Properties predicted by machine learning for possibly hypothetical materials:

- K₂BiSbO₆ (space group P2/c): ML-HSE06 estimated electronic band gap 2.77 eV